## P63/mmc Mg(0001) on P42/mnm CoF2(101)
ML-r2SCAN+rVV10 results
remark: this method failed a lab check
work of separation: 1.07 J/m²

## SrZrO3(001) (Pnma) grown on GeSe(001) (Pnma)
ML-r2SCAN+rVV10 results
remark: this method failed a lab check
work of separation: 0.76 J/m²

## AlP(110) (F-43m) grown on GeTe(110) (Fm-3m)
ML-r2SCAN+rVV10 results
remark: this method failed a lab check
work of separation: 0.70 J/m²

## ZrO2(110) (P21/c) grown on OsSb2(010) (Pnnm)
ML-r2SCAN+rVV10 results
remark: this method failed a lab check
work of separation: 0.61 J/m²

## I41/amd Mo2N(100) on P-3m1 Tm2O2S(0001), fit 2
ML-r2SCAN+rVV10 results
remark: this method failed a lab check
work of separation: 1.65 J/m²

## TiS3(001) (P21/m) grown on CdSe(100) (F-43m)
ML-r2SCAN+rVV10 results
remark: this method failed a lab check
work of separation: 0.28 J/m²

## Fm-3m NaH(100) on I4/mmm Ca4As2O(001)
ML-r2SCAN+rVV10 results
remark: this method failed a lab check
work of separation: 0.50 J/m²

## Zr5Ge3(10-10) (P63/mcm) grown on Bi(0001) (R-3m)
ML-r2SCAN+rVV10 results
remark: this method failed a lab check
work of separation: 1.98 J/m²

## Ar(110) (Fm-3m) grown on La4Ti3O12(0001) (R-3)
ML-r2SCAN+rVV10 results
remark: this method failed a lab check
work of separation: 0.20 J/m²

## MoO2(100) (P42/mnm) grown on Te2O5(001) (P21)
ML-r2SCAN+rVV10 results
remark: this method failed a lab check
work of separation: 1.31 J/m²

## BaAg5(10-10) (P6/mmm) grown on MoTe2(001) (P21/m)
ML-r2SCAN+rVV10 results
remark: this method failed a lab check
work of separation: 0.94 J/m²

## Nb3Te4(10-10) (P63/m) grown on GdVO4(100) (I41/amd)
ML-r2SCAN+rVV10 results
remark: this method failed a lab check
work of separation: 0.98 J/m²

## MgBe2N2(0001) (P-3m1) grown on Ta2B(001) (I4/mcm)
ML-r2SCAN+rVV10 results
remark: this method failed a lab check
work of separation: 2.23 J/m²

## Cs2PtCl6(110) (Fm-3m) grown on V5Si3(101) (I4/mcm)
ML-r2SCAN+rVV10 results
remark: this method failed a lab check
work of separation: 1.47 J/m²

## HfRu(100) (Pm-3m) grown on Au(111) (Fm-3m)
ML-r2SCAN+rVV10 results
remark: this method failed a lab check
work of separation: 3.71 J/m²

## SrNiF6(10-10) (R-3m) grown on PbTe(110) (Fm-3m)
ML-r2SCAN+rVV10 results
remark: this method failed a lab check
work of separation: 1.08 J/m²

## PbSb2O6(11-20) (P-31m) grown on SiO2(10-10) (P3221)
ML-r2SCAN+rVV10 results
remark: this method failed a lab check
work of separation: 2.84 J/m²

## Na2Se(111) (Fm-3m) grown on BaF2(111) (Fm-3m), fit 2
ML-r2SCAN+rVV10 results
remark: this method failed a lab check
work of separation: 0.39 J/m²

## CaH2(100) (Pnma) grown on HfC(100) (Fm-3m)
ML-r2SCAN+rVV10 results
remark: this method failed a lab check
work of separation: 1.42 J/m²

## Imma BaAg2(011) on P63/mmc Sr(10-10)
ML-r2SCAN+rVV10 results
remark: this method failed a lab check
work of separation: 0.92 J/m²

## NiSi2(110) (Fm-3m) grown on La2TiO5(001) (Pnma), fit 2
ML-r2SCAN+rVV10 results
remark: this method failed a lab check
work of separation: 1.24 J/m²

## Ti8Se3(001) (C2/m) grown on Li2Te(111) (Fm-3m), fit 2
ML-r2SCAN+rVV10 results
remark: this method failed a lab check
work of separation: 0.84 J/m²

## AgCuS(010) (Cmcm) grown on BiO2(001) (C2/c), fit 2
ML-r2SCAN+rVV10 results
remark: this method failed a lab check
work of separation: 0.97 J/m²

## KBr(100) (Fm-3m) grown on ZrO2(100) (Pca21)
ML-r2SCAN+rVV10 results
remark: this method failed a lab check
work of separation: 0.46 J/m²